Y7C3OI6 (Pmma) / ML-r²SCAN+rVV10 / estimated bandgap energy 0.00 eV